Machine-learning estimates, not calculations

Compound; Space group; Case; Method; Result
zinc-blende SiGe; F-43m; B on Ge's site next to W on Si's site, an ordered alloy; ML-HSE; binding energy (positive if they attract) (B_Ge(-1) + W_Si(0) → B_Ge–W_Si(-1)) 0.18 eV
monoclinic ZrO2; -; Ca–Li complex (Ca_Zr–Li_i); surrogate HSE; binding energy (positive if they attract) (Ca_Zr(0) + Li_i(+1) → Ca_Zr–Li_i(+1)) 0.32 eV
zincite (ZnO); -; P–Li complex (P_Zn–Li_i); surrogate HSE; binding energy (positive if they attract) (Fermi level at mid-gap) -1.26 eV
cubic In2O3; -; As–Cu complex (As_O–Cu_i); surrogate HSE; binding energy (positive if they attract) (between neutral defects) 1.68 eV
alpha-Al2O3; R-3c; Li–Zr complex (LiAl–ZrAl); ML-predicted HSE; binding energy (positive if they attract) (Li_Al(-2) + Zr_Al(0) → Li_Al–Zr_Al(-2)) 0.32 eV
rutile GeO2; P42/mnm; F on O's site next to S on O's site; ML-estimated HSE; binding energy (positive if they attract) (F_O(+1) + S_O(+2) → F_O–S_O(+3)) -0.31 eV
Ge-I; -; Cr–Li complex (Cr_i–Li_i); surrogate HSE; binding energy (positive if they attract) (Cr_i(+1) + Li_i(+1) → Cr_i–Li_i(+2)) 0.02 eV
C-type Y2O3; -; Se–Li complex (Se_O–Li_i); estimated HSE; binding energy (positive if they attract) (between neutral defects) 0.31 eV